Machine-learning estimates, not calculations

According to estimated r2SCAN, vacancy-mediated I diffusion in AlAs (F-43m) (zinc-blende, on As's site, paired with a vacancy of As, charge -3) has a migration barrier of 3.26 eV.